Machine-learning estimates:

ML-HSE06+D3 run on orthorhombic SnAg2Se2S (Cmc2_1, No. 36) finished: heat of formation = -0.25 eV/atom
ML-r2SCAN+rVV10 run on orthorhombic GaKSb (Pmmn, No. 59) finished: heat of formation = -0.38 eV/atom
ML-r2SCAN+rVV10 run on rhombohedral V3MnAg2S8 (R3m, No. 160) finished: heat of formation = -0.86 eV/atom
ML-r2SCAN+rVV10 run on trigonal W2TiCoS6 (P312, No. 149) finished: heat of formation = -0.98 eV/atom
ML-r²SCAN run on tetragonal LaCaBa2 (P4mm, No. 99) finished: heat of formation = 0.06 eV/atom
ML-r2SCAN+U+rVV10 run on monoclinic Ti2LiCl6 (C2/m, No. 12) finished: heat of formation = -1.93 eV/atom
ML-r²SCAN run on triclinic Hf4H7C4N5O2 (P-1, No. 2) finished: heat of formation = -1.01 eV/atom
ML-r²SCAN run on monoclinic Al9Sn6Ca5 (C2/m, No. 12) finished: heat of formation = -0.31 eV/atom